# Approximate values from a learned model for possibly hypothetical materials (not calculations)

F12Fe2Mg3Zn (space group P321, trigonal); ML-r2SCAN+U; magnetisation μ_0M: 0.249 T
Cu4La2Sc3Si6 (space group Immm, orthorhombic); ML-r²SCAN; largest principal value of ω_p: 2.78 eV